Approximate values from a learned model for materials that may not exist (not first-principles results).

ML-r²SCAN+U predicts that CaCu2V2O8 in P-1, #2 has a predicted band gap of 2.1 eV. ML-DFT-r2SCAN predicts that TlMoO3 in Pm-3m, #221 has a mean linear thermal expansion at 300 K of 9 ppm/K. ML-DFT-r2SCAN predicts that Fr8Tl3CaSbO3F12 in I4mm, #107 has an electronic permittivity by r2SCAN of 2.9. ML-DFT-r2SCAN predicts that TbGa6 in Pbcn, #60 has an energy of formation of -0.3 eV per atom.